| Crystal | Space group | Case | Method | Remark | Result |
|---|---|---|---|---|---|
| triclinic ZrAlMnO5 | P1, No. 1 | - | ML-r2SCAN+U | without LO-TO splitting | maximum zone-center phonon frequency (no LO-TO splitting) 786 cm^-1 |
| cubic KZnF3(100)/orthorhombic Cu2ZnSiS4(110) interface | - | - | ML-r2SCAN+rVV10 | this method failed a lab check | work of separation W_sep 0.52 J m⁻² |
| tetragonal TeO2(101)/rhombohedral BiFeO3(11-20) interface | - | - | ML-r2SCAN+rVV10 | this method failed a lab check | work of separation W_sep 1.05 J m⁻² |
| amorphous 43TeO2·38SiO2·19TiO2 | - | - | ML-r2SCAN+rVV10 | a learned potential made the glass | ΔEf -2.19 eV/atom |
| (101) tetragonal MoHf2O6 surface | P4_2/mnm, No. 136 | from the bulk band edges | ML-DFT-HSE06 | - | ionization energy 5.34 eV |
| single-layer PdSe2 contacted by 1T-TaS2 | - | - | ML-r2SCAN+rVV10 | - | work per unit area to rigidly separate the interface 0.29 J m⁻² |
| In0.4375Ga0.5625As/Al0.5Ga0.5As0.5Sb0.5 on GaSb(001) | - | - | ML-HSE06 + spin-orbit coupling | this method failed a lab check | Ec(Al0.5Ga0.5As0.5Sb0.5) - Ec(In0.4375Ga0.5625As) 0.87 eV |
| a-HfSiO4 with a crystalline WC overlayer | - | - | ML-DFT-r2SCAN | a learned potential made the glass; this method failed a lab check | effective work function 4.52 eV |
| Mg(0001) on a PdSi(011) (MnP structure) substrate | - | - | ML-r2SCAN+rVV10 | this method failed a lab check | work of separation W_sep 1.94 J m⁻² |
| monoclinic magnesium metasilicate (MgSiO3) | C2/c, No. 15 | C_{O} | ML-r2SCAN with HSE06 band edges | further charges may be stable | charge-state transition level (+/0) referenced to the VBM 2.62 eV |
| single-layer GeS contacted by Mg(0001) | - | - | ML-r2SCAN+rVV10 with HSE06 band edges | this method failed a lab check | electron barrier height 0.69 eV |
| orthorhombic NiYGe2 | Cmcm, No. 63 | - | ML-DFT-PBEsol | - | K0 113 GPa |
| rhombohedral beryllium carbonate (BeCO3) | R3c, No. 161 | (C_Be + Be_C) defect complex, charge: 0 | ML-DFT-r2SCAN | - | energy cost of swapping two nearby atoms 3.94 eV |
| hexagonal Ta2TiCsS6 | P-62m, No. 189 | - | ML-DFT-HSE06 | - | estimated bandgap 0.00 eV |
| orthorhombic Cu2YB | Cmcm, No. 63 | - | ML-DFT-r2SCAN | - | estimated bandgap 0.00 eV |
| amorphous Si51La36Al13 oxynitride with 37% N | - | - | ML-DFT-HSE06 | a learned potential made the glass | estimated electronic gap counting tail states 4.15 eV |
| tetragonal Cu2CdGeSe4(001)/hexagonal InGaO3(11-20) junction | - | - | ML-r2SCAN+rVV10 with HSE06 band edges | - | Ev(Cu2CdGeSe4) - Ev(InGaO3) 1.87 eV |
| amorphous Ti49Y44Mo7 oxide | - | - | ML-r2SCAN+rVV10 | a learned potential made the glass | Young modulus 116 GPa |
| orthorhombic CuPd6V2 | Fmmm, No. 69 | - | ML-DFT-r2SCAN | - | K0 176 GPa |
| (010) orthorhombic AlMn5 surface | Cmmm, No. 65 | - | ML-DFT-r2SCAN | - | WF 4.20 eV |
| (110) orthorhombic Sb5W2Mo2B2 surface | Cmmm, No. 65 | - | ML-DFT-r2SCAN | - | WF 4.61 eV |
| hexagonal Cd3CeP3 | P6_3/mmc, No. 194 | P_{i} | ML-r2SCAN with HSE06 band edges | further charges may be stable | charge-state transition level (+/0) referenced to the VBM 0.44 eV |
| Ba4GeSi | R-3m | - | ML-DFT-r2SCAN | without LO-TO splitting | maximum zone-center phonon frequency (no LO-TO splitting) 164 cm^-1 |
| cubic MoSeI | F-43m, No. 216 | - | ML-DFT-r2SCAN | - | hole eff. mass 9.1 m0 |
| rhombohedral Ga2CdAs2O7 | R32, No. 155 | - | ML-DFT-r2SCAN | - | static dielectric constant κ 8.6 |
| rhombohedral RhNaS2 | R-3m, No. 166 | - | ML-DFT-r2SCAN | - | static dielectric constant κ 12.8 |
| amorphous Si74C19N7 at 2.227 g/cm³ | - | - | ML-DFT-r2SCAN | a learned potential made the glass | static k value 16.0 |
| (013) orthorhombic PdTl2O2 surface | Immm, No. 71 | from the bulk band edges | ML-DFT-r2SCAN | - | ionization energy 4.36 eV |
| orthorhombic NbY3O7 | Cmcm, No. 63 | - | ML-DFT-r2SCAN | - | K0 161 GPa |
| tetragonal PaPTe | P4/nmm, No. 129 | - | ML-r2SCAN+D4 | - | formation energy from the elements -1.17 eV/atom |
| amorphous Ga45Ge17Hf16Se22 | - | - | ML-r2SCAN+rVV10 | a learned potential made the glass | mass density 6.97 g/cm³ |
| SiC(110) [F-43m]/cubic CdS(110) junction | - | - | ML-r2SCAN+rVV10 with HSE06 band edges | - | Ev(SiC) - Ev(CdS) 0.35 eV |